Machine-learning estimates for known or invented materials (not first-principles results):

1. SrTc₃O₆ in Immm: ML-r2SCANh energy of formation -1.91 eV/atom
2. TiAlSi2B2Pt2 in Cmcm: ML-r2SCAN shear modulus 78 GPa
3. Ge₀.₈₇₅Sn₀.₁₂₅/ZnS₀.₅Se₀.₄₃₇₅Te₀.₀₆₂₅ heterostructure, pseudomorphic on Si(001): ML-HSE06 + spin-orbit coupling (remark: this method failed a lab check) electron barrier from the first layer into the second 0.19 eV
4. Cu2ThTe3 in C2/m, V on Cu's site: ML-r2SCAN+rVV10 with HSE06 band edges (remark: further charges may be stable) transition level above valence band (+1/0) 0.61 eV
5. non-crystalline Al₀.₄₅La₀.₂Sc₀.₂Si₀.₁₅O₁.₅₈: an ML model of a learned potential density 3.86 g/cm³
6. Nd₃Th₄Sn₄ (121) in Immm: ML-r2SCAN work function 3.42 eV
7. Pnma MgB4(100) on P63mc ZnS(0001)A [4H polytype]: ML-r2SCAN+rVV10 with HSE06 band edges valence offset (film less substrate) 2.66 eV
8. Li₅Sr₂Mg₂O₂F₉ in P2₁/m: ML-r2SCAN hole mass 2.84 m_e